Output of a DFT surrogate:

When LiLu(SeO4)2 (#12) (at 300 K) is calculated with ML-r2SCAN+U, the frequency at which the normalised accumulated lattice thermal conductivity reaches 50% is 49.9 cm-1.
When SrCa2PrBeGaO7 (#2) is calculated with ML-DFT-r2SCAN, the universal anisotropy index A^U is 0.33.
We ran ML-r2SCAN with spin–orbit coupling on LiIn5Se4S4 (#111) and found that its valence-band spin-splitting strength αv is 0.0824 eV Å.
When Ni2FeZr3 (Fddd) is calculated with ML-DFT-r2SCAN, the spin polarization of the density of states at the Fermi level is -3 %.
We ran ML-HSE06 with spin–orbit coupling on Cd0.25Zn0.75O/AlN on GaN(0001) and found that its predicted Eg(Cd0.25Zn0.75O) is 1.77 eV.
We ran ML-r2SCAN shifted to the HSE06 gap on CaMgNiN2 (#58) and found that its limiting efficiency of a 0.5-micrometre-thick solar cell based on the direct absorption spectrum is 11.9 %.
When Cs2Al3MnF12 (C2/m) is calculated with ML-r2SCAN+U, the electron density-of-states effective mass is 1.03 m_0.
When RhV3Sb2(PO4)6 (#1) is calculated with ML-r2SCAN+U, the log-log slope of magnetic moment versus volume is 0.08.
We ran ML-DFT-r2SCAN on ZrScAlW (#5) and found that its 650 nm reflectance is 52.9 %.
When Yb3Y6Fe4Ge5 (Pnma) is calculated with ML-DFT-r2SCAN, the imaginary dielectric function ε2 (interband only) at 0.5 eV is 40.8.
When Ca2Sn2Mo (#127) is calculated with ML-r2SCAN+rVV10, the imaginary dielectric function ε2 (interband only) at 5 eV is 6.96.
We ran ML-r2SCAN+rVV10 on CrNbSi4P (#11) and found that its phonon contribution to the Helmholtz free energy (T = 600 K) is -59 meV/atom.
We ran ML-r2SCAN+rVV10 and r2SCAN on AlSiS3 (#162) and found that its effective longitudinal optical phonon frequency is 50.7 meV.
We ran ML-DFT-r2SCAN on Ca5CuRh4 (#123) and found that its heat of formation with spin-orbit effects included is -0.30 eV per atom.
We ran ML-DFT-r2SCAN on WPdAs (#62) and found that its maximum plasma frequency is 3.40 eV.
We ran ML-DFT-r2SCAN on LaPt2SnSb (#129) and found that its DOS at the Fermi level is 0.387 per eV per atom.